Estimates for ideal, clean interfaces

hexagonal V₂AlC(0001)/TiSi2-type RuAl₂(111) stack by estimated r2SCAN+rVV10 (remark: this method failed a lab check: work of separation) -> work of separation 3.63 J/m^2
hexagonal YCuO₂(101̄0)/chalcopyrite CaGeN₂(110) stack by estimated r2SCAN+rVV10 -> work of separation 1.52 J/m^2
MoN(0001)–Ta(110) interface by estimated r2SCAN+rVV10 (remark: this method has passed no lab check, and failed one on pairs that react) -> work of separation 5.47 J/m^2
P-31m Ta2N(0001) on Fm-3m NiSi2(111) by estimated r2SCAN+rVV10 -> work of separation 4.14 J/m^2
cubic DyH₂(111)/cubic KCl(100) stack by estimated r2SCAN+rVV10 (remark: this method failed a lab check: work of separation) -> work of separation 0.25 J/m^2
B2 VTc(110)/rhombohedral Ba₂BiSbO₆(112̄0) stack by estimated r2SCAN+rVV10 (remark: this method failed a lab check: work of separation) -> work of separation 2.97 J/m^2
Sc(0001) on NiSi(210) (MnP structure) by estimated r2SCAN+rVV10 (remark: this method has passed no lab check, and failed one on pairs that react) -> work of separation 3.79 J/m^2
RuB₂(210)–Zn(0001) interface by estimated r2SCAN+rVV10 (remark: this method has passed no lab check, and failed one on pairs that react) -> work of separation 2.27 J/m^2